Learned estimates of DFT results (not calculations).

When a PtGa2/BeTe(001) Schottky junction is calculated with ML-r2SCAN meta-GGA, the areal energy density of the interface is 0.8 J/m².
We ran ML-r2SCAN meta-GGA on a PdSn3/InP(001) Schottky junction and found that its areal energy density of the interface is 0.6 J/m².
We ran ML-r2SCAN meta-GGA on a Zr3Au/AlN(10-10) Schottky junction and found that its areal energy density of the interface is 1.4 J/m².
We ran ML-r2SCAN meta-GGA on Au3Zn on InGaP2(001) and found that its areal energy density of the interface is 0.5 J/m².
We ran ML-r2SCAN meta-GGA on a ZrIr2/c-BN(001) Schottky junction and found that its areal energy density of the interface is 3.5 J/m².
We ran ML-r2SCAN meta-GGA on a ZrRu/CdZnTe2(110) Schottky junction and found that its areal energy density of the interface is 0.7 J/m².
When a Zr3Ga2/ZnO(10-10) Schottky junction is calculated with ML-r2SCAN meta-GGA, the areal energy density of the interface is -2.4 J/m².
When a Nb5Si3/GaN(0001) Schottky junction is calculated with ML-r2SCAN meta-GGA, the areal energy density of the interface is 1.9 J/m².
We ran ML-r2SCAN meta-GGA on a NbRh/AlGaAs2(110) Schottky junction and found that its areal energy density of the interface is 0.6 J/m².
We ran ML-r2SCAN meta-GGA on Mo3Ga on AlN(0001) and found that its areal energy density of the interface is 2.7 J/m².
We ran ML-r2SCAN meta-GGA on a Ni3Sn4/GaAs(110) Schottky junction and found that its areal energy density of the interface is 0.9 J/m².
We ran ML-r2SCAN meta-GGA on a NbRh3/Ga2AsP(001) Schottky junction and found that its areal energy density of the interface is 0.4 J/m².